Values estimated by a neural network for materials that may not exist

Calculations on the orthorhombic Ni5SiBi(010) surface [No. 63] with ML-RPBE yield an E_ads of OH (RPBE) of 1.14 eV.
With ML-r2SCAN+rVV10 with HSE06 band edges, we obtain for monolayer MoSSe (Se side down) on Ru(10-11) (remark: this method failed a lab check) a φ_Bn of 0.98 eV.
With ML-r2SCAN+rVV10, we obtain for amorphous Ge19Hf25Sb22S34 (remark: a learned potential made the glass) a volumetric mass density of 7.05 g/cc.
Calculations on the hexagonal Hf3V2Si3(0001) surface [No. 193] with an ML model of the study of adsorption in HSE06 (starting from r2SCAN's structures) yield a HSE06 ΔE_ads(N) of -2.66 eV.
Calculations on Ac2YInO [P3] with ML-r2SCAN+rVV10 yield a bulk modulus of 55 GPa.
With ML-r2SCAN+D3, we obtain for arsenic-tellurium-sulfur glass (33 at.% As, 19 at.% Te and 48 at.% S) (remark: a learned potential made the glass) a formation energy of 0.00 eV/atom.
Calculations on a cubic cadmium selenide (110)/NaTmS2(0001) stack with ML-r2SCAN+rVV10 (remark: this method failed a lab check) yield a work of separation of 0.31 J m⁻².
With ML-r²SCAN, we obtain for monoclinic BiMgF5 [No. 14] a bulk modulus of 54 GPa.
With ML-r2SCAN with HSE06's shift, we obtain for In19.7Sn13.8Bi3.7O62.8 glass (remark: a learned potential made the glass; this method failed a lab check) an estimated optical band gap (Tauc) of 2.34 eV.
With ML-r²SCAN, we obtain for the (130) surface of Y8In8Pt7Rh [C2] a surface energy per unit area of 1.22 J m⁻².
With ML-RPBE, we obtain for the cubic V6CoAl(211) surface [No. 200] an E_ads of CO (RPBE) of -2.50 eV.
With ML-r²SCAN, we obtain for Nb3Ir/silicon(111) a specific interface energy γ_i of 0.20 J m⁻².